Task: estimate the ML-r2SCAN+rVV10 result for amorphous Si54B37Hf9 oxynitride with 6% N (remark: a learned potential made the glass).
Answer: formation energy -2.75 eV/atom

Q: What does ML-r2SCAN give for iron-tungsten-boron glass (52 at.% Fe, 2 at.% W and 46 at.% B) (remark: a learned potential made the glass)?
A: The formation energy is -0.02 eV/atom.